Surrogate-model predictions

Compound, Method, Remark, Work of separation [J/m²]
LaNi2(110) [Fd-3m] grown on Rb2PtCl6(100) [Fm-3m], ML-r2SCAN+rVV10, this method failed a lab check: work of separation, 1.46
I4/mcm Mo5Si3(100) on Pm-3m SmRh(100), ML-r2SCAN+rVV10, -, 4.52
Nb3Sn(111) [Pm-3n] grown on Cs2O(0001) [R-3m], ML-r2SCAN+rVV10, this method failed a lab check: work of separation, 0.48
Ba3In2O6(001) [I4/mmm] grown on Cu2HgSiTe4(001) [I-42m], ML-r2SCAN+rVV10, -, 0.73
FeB-structured TiSi(001) covered by Ca(001), ML-r2SCAN+rVV10, "this method has passed no lab check, and failed one on pairs that react", 1.81
Pnma CaH2(011) on P-3m1 La2O2S(01-11), ML-r2SCAN+rVV10, -, 0.81
KBr(110) [Fm-3m] grown on AgScO2(01-12) [R-3m], ML-r2SCAN+rVV10, -, 0.68
Pm-3m BaMoO3(100) on P4/mmm TiAl(110), ML-r2SCAN+rVV10, -, 3.54
ZrRh3(111) [Pm-3m] grown on In(110) [I4/mmm], ML-r2SCAN+rVV10, -, 2.98
Mg(0001) [P63/mmc] grown on ZrGe2(021) [Cmcm], ML-r2SCAN+rVV10, -, 1.6
TiB2(10-11) [P6/mmm] grown on MgI2(0001) [P-3m1], ML-r2SCAN+rVV10, this method failed a lab check: work of separation, 0.33
ZrMo2(110) [Fd-3m] grown on RbLaS2(10-14) [R-3m], ML-r2SCAN+rVV10, this method failed a lab check: work of separation, 1.5
GeTe(100) [Fm-3m] grown on Pb2OClF(010) [Cmme], ML-r2SCAN+rVV10, -, 0.36
Pnnm CrB4(001) on C2/m Pt3Si(110), ML-r2SCAN+rVV10, -, 3.85
Ta2N(11-2-1) [P-31m] grown on TaSb2(10-1) [C2/m], ML-r2SCAN+rVV10, -, 2.17
GaN(110) [F-43m] grown on CaCN2(01-12) [R-3m], ML-r2SCAN+rVV10, -, 0.95
Fm-3m Ir(111) on Fm-3m HoS(100), ML-r2SCAN+rVV10, -, 2.71
TiAl3(112) [I4/mmm] grown on ZnPdF6(01-12) [R-3], ML-r2SCAN+rVV10, this method failed a lab check: work of separation, 4.91
P42/mnm IrO2(101) on Fd-3m Ge(111), ML-r2SCAN+rVV10, this method failed a lab check: work of separation, 2.09
Ta2Se(001) [P4/nmm] grown on MoO2(001) [P42/mnm], ML-r2SCAN+rVV10, -, 1.06
TbHg(110) [Pm-3m] grown on AlSb(110) [F-43m], ML-r2SCAN+rVV10, this method failed a lab check: work of separation, 1.47
Cs(110) [Im-3m] grown on Ta5B6(010) [Cmmm], ML-r2SCAN+rVV10, -, 1.01
TeO3(0001) [R-3c] grown on LiOH(001) [P4/nmm], ML-r2SCAN+rVV10, -, 0.48
PrMg2(110) [Fd-3m] grown on PtGe2(110) [Pnnm], ML-r2SCAN+rVV10, -, 2.67